Within ML-RPBE, a (01-13) slab of Ti-In compound Ti$_{2}$In (P-3m1) is found to have a hydrogen adsorption energy calculated with the RPBE functional of -1.00 eV.
The (110) surface of Zr3CSb (Cmmm) was studied in ML-BEEF-vdW, on RPBE's structures, where its O adsorption energy (BEEF-vdW) equals -2.97 eV.